Learned estimates of DFT results

Q: What does ML-r2SCAN give for orthorhombic W4V3Mo (Pmmm)?
A: The Im ε_inter at ħω = 2 eV is 24.5.

Q: What does ML-r2SCAN give for orthorhombic Pd2BaSi (Pmmn)?
A: The Im ε_inter at ħω = 2 eV is 12.8.

Q: What does ML-r2SCAN give for tetragonal GaAl2Co (P4/mmm)?
A: The Im ε_inter at ħω = 2 eV is 28.5.

Task: estimate the ML-r2SCAN result for trigonal Ga2AgAuY2 (P3m1).
Answer: Im ε_inter at ħω = 2 eV 15.6